tetragonal In$_{10}$MgSe$_{16}$ (#115) was studied in ML-r²SCAN+rVV10 and HSE06, where its electronic part of the relative permittivity (ε$_{el}$) equals 7.3.
tetragonal F$_{4}$GePb (#129) was studied in ML-r²SCAN and r²SCAN+rVV10, where its electronic part of the relative permittivity (ε$_{el}$) equals 3.3.
Within ML-r²SCAN0, rhombohedral Ba$_{3}$O$_{9}$Y$_{4}$ (#146) is found to have an electronic part of the relative permittivity (ε$_{el}$) of 3.5.
trigonal barium hydride bromide (#154) was studied in ML-r²SCAN and r²SCAN+rVV10, where its electronic part of the relative permittivity (ε$_{el}$) equals 3.6.